Read every value below as a machine-learned estimate of what the stated method would give, not as a calculation or measurement. Some random noise has been added.

The interface segregation energy (lowest-energy interface site minus semiconductor bulk site) that ML-predicted r2SCAN meta-GGA assigns to interstitial Al at the junction of Pt5Ga3 (relaxed from COD 1523253) and Si(001) (remark: an idealized interface) is -2.5 eV.
Based on ML-predicted r2SCAN meta-GGA, the segregation energy (minimum dopant energy over interface sites minus its energy within the semiconductor) for the Zr_i defect at the Ge(111) face beneath a layer of Os (remark: an idealized interface) is estimated at -3.08 eV.
ML-predicted r2SCAN meta-GGA puts the segregation energy per atom (most stable interface position minus a position inside the semiconductor) for Zn at a site normally held by Si sitting between the a-AlO1.29N0.14 film and the Si(001) surface (remark: an idealized interface; a learned potential made the glass) at about -0.31 eV.
According to ML-predicted r2SCAN meta-GGA, the interface segregation energy for La3In on SiGe(110) with substitutional Ga at the interface (remark: an idealized interface) equals -0.60 eV.
Applied to one Ti atom in an interstitial position at the V2B3 (relaxed from COD 1510956)/Si(001) interface (remark: an idealized interface), ML-predicted r2SCAN meta-GGA gives the segregation energy (energy change on moving the dopant from inside the semiconductor to its most stable interface site) as about -2.6 eV.
Applied to Ru at an interstitial site at the junction of a-Mg0.8Al0.2O1.1 and Si(001) (remark: an idealized interface; a learned potential made the glass), ML-predicted r2SCAN meta-GGA gives the segregation energy per dopant atom as -0.87 eV.
For the minimum segregation energy (interface minus semiconductor interior, at the most favourable site) for the YGe/Si(001) interface with an interstitial Ag atom (remark: an idealized interface), the ML-predicted r2SCAN meta-GGA value is -2.39 eV.
The entry for a single Pt interstitial at the buried interface of Sc2Pt (relaxed from COD 2106085)-covered Si(001) (remark: an idealized interface) records the ML-predicted r2SCAN meta-GGA segregation energy (minimum dopant energy over interface sites minus its energy within the semiconductor) as about -3.2 eV.
For Zn on a host lattice site in the interfacial region of Er3Si5/Si(110) (remark: an idealized interface), ML-predicted r2SCAN meta-GGA gives the segregation energy (dopant energy at the best interface site minus that inside the semiconductor) as -1.8 eV.
ML-predicted r2SCAN meta-GGA predicts the interfacial segregation energy (energy at the preferred interface site, taking the semiconductor interior as zero) for an interstitial H atom at an interface site in the Sc (hcp)/Si(001) stack (remark: an idealized interface) to be -1.93 eV.
The table lists the ML-predicted r2SCAN meta-GGA dopant segregation energy (positive if the dopant prefers the semiconductor interior to every interface site) for the Ca/Si(001) heterointerface hosting the Na_i defect (remark: an idealized interface) as about -0.7 eV.
For one As atom in place of a host Si atom located at the Si(001)/a-La2O3 boundary (remark: an idealized interface; a learned potential made the glass), we find the ML-predicted r2SCAN meta-GGA dopant segregation energy (positive if the dopant prefers the semiconductor interior to every interface site) to be about -0.28 eV.
The entry for an extra Co atom between lattice sites at the junction of Sr (fcc) and Si(001) (remark: an idealized interface) records the ML-predicted r2SCAN meta-GGA energy of segregation (dopant at the optimal interface site minus dopant in the semiconductor) as about -1.32 eV.
Q: What is the ML-predicted r2SCAN meta-GGA solute segregation energy (energy with the dopant at its preferred interface site less that with it in the semiconductor) for a substitutional Sn atom at the interface of Si(001) with an overlayer of Na (remark: an idealized interface)? A: -1.1 eV.
For a system consisting of an interstitial Ta atom located at the SiGe(110)/C49-TiSi2 boundary (remark: an idealized interface), the ML-predicted r2SCAN meta-GGA segregation energy (minimum dopant energy over interface sites minus its energy within the semiconductor) is about -2.5 eV.
